At the ML-r2SCAN+rVV10 with HSE06 band edges level, monolayer WSe2 on Ag(111) (remark: this method failed a lab check) shows an n-type Schottky barrier of 0.53 eV.
According to ML-r2SCAN+rVV10 with HSE06 band edges, a cubic iron (100)/cubic strontium sulfide (100) stack (remark: this method failed a lab check) has an n-type Schottky barrier of 0.50 eV.
At the ML-r2SCAN+rVV10 level, AsS₂ in No. 53 shows an effective mass of holes of 0.89 m_0.
According to ML-r2SCAN with HSE06 band edges, a chlorine substitutional on oxygen (Cl_O) in Bi₂S₆O₂₁ in No. 2 (remark: further charges may be stable) has a (+/0) level relative to the valence band maximum of 3.07 eV.